Estimates, from a fitted model

Columns: ML-estimated second-order elastic constant C33 [gigapascals]; ML-estimated Debye temperature [K]; ML-estimated compression modulus [GPa]; ML-estimated formation enthalpy [eV/atom]; ML-estimated coefficient of thermal conductivity [W/(m K)]
YbNi2B2N: 296 400 190 -0.75 22
RbC3: 41.2 210 24 0.12 8
HfIn2Ag2Te6: 57 152 28 -0.48 0.57
LaMgO3: 288 489 140 -3.31 6.9
Li6MgO4: 195 858 90 -2.25 9
Al0.9Sc0.1P: 131 481 80 -0.82 10
Tb3Si4Ge10Os29: 402 314 270 -0.18 7.0
Na3SnPSe2S4: 40.7 206 20 -0.84 0.80
Zn3HgF7: 123 290 79 -2.34 1.8
GeMo5O2: 392 374 240 -0.65 12
Ir0.82Sn0.18O2: 532 437 280 -1.00 40
Ba0.9Sr0.1IF: 35.0 189 35 -3.19 1.2
PtKr2: 38.8 112 24 -0.26 7.4
Sm2InN3: 257 396 150 -1.20 3.9
S0.99Te0.01: 42.8 183 9 -0.01 1.7
K4Ti5O12: 145 473 90 -3.01 3.1
K7Gd3S2O14: 90 312 52 -2.55 1.4
SrMg(CO3)2: 98 492 80 -2.43 3.1
trigonal Te0.9Se0.1 (space group P3121): 71 152 20 -0.03 1.5
Ta3Te2: 72 194 60 -0.32 7.6
Ba5Ti4V4O23: 148 394 79 -3.08 2.0
LuAgS2: 109 213 66 -1.49 1.2
Fe4SeS3 (space group P-4m2): 53 256 47 -0.51 5.1
CsGa(CO)4: 56 261 28 -1.06 2.1
PdSiO4: 90 439 60 -1.67 17
FeSeO3: 141 360 66 -1.21 3.1
CaYbSi4N7: 336 693 180 -1.53 10
trigonal Sr(HO)2 (space group P-3m1): 35.2 335 31 -2.01 8
Ta5SiB2: 432 439 260 -0.68 30
RbLiSeO4: 51 273 26 -1.66 1.4
F2: 11.0 157 4.0 -0.22 2.3
Ag0.568Na0.142CoO2: 230 327 140 -1.03 4.3